These calculated values have been blurred a little, so none is exact.

With approximate LDA (Quantum ESPRESSO, on a learned potential's structure), the E_seg per defect for the Ru (21-30) grain boundary with S at interstitial site 1 is -2.95 eV.
We report the approximate r2SCAN (VASP, relaxed) segregation energy with respect to a bulk site for As for Si in plane 2 (site 3, with 4 Si as neighbours) at a contact of amorphous Ti0.33Si0.67 on Si, sample 1 as about -0.72 eV.
The table lists the approximate HSE06 association energy (isolated defects minus complex) for Vac_O^{2+} + Vac_Si^{0} -> (Vac_O-Vac_Si)^{2+} for an oxygen–silicon divacancy (VO–VSi) in HfSiO4 (hafnium silicate) (I4_1/amd) (remark: v_O–v_Si(+2) can rearrange into a lower defect; the host may rearrange around v_O–v_Si(+2); v_O–v_Si can rearrange into a lower defect; v_Si(0) can rearrange into a lower defect; v_Si can rearrange into a lower defect) as 3.62 eV.
This section concerns Be diffusing interstitially in α-quartz silica (+2 charge state), whose ΔE_m ([0 0 1] direction) in approximate HSE06 is about 0.1 eV.
Next is Al diffusing interstitially in monoclinic hafnium oxide (+3 charge state), where approximate r²SCAN puts the barrier to migration along the (1 0 0) plane at about 2.77 eV.
With approximate r²SCAN, the three-dimensional diffusion barrier (upper limit) for Pd diffusing interstitially in α-quartz silica (+1 charge state, unpaired electrons: 1) is 1.53 eV.
Entry for N migration by the interstitial mechanism in NiSi (Pnma, orthorhombic): approximate r²SCAN three-dimensional diffusion barrier (upper limit) = 1.39 eV.
Checked the approximate HSE06 association energy (isolated defects minus complex) for neutral defects for Si on In's site next to Te on As's site in CuAu-I ordered InGaAs2 (P-4m2, an ordered alloy) and got -0.5 eV.
